Neural-network predictions for possibly hypothetical materials (not first-principles results):

PbMnO3 in P4mm, No. 99, Pb-site vacancy, in the growth limit that most favours this defect; ML-r2SCAN with HSE06 band edges (remark: further charges may be stable); E_form (EF at midgap) 1.28 eV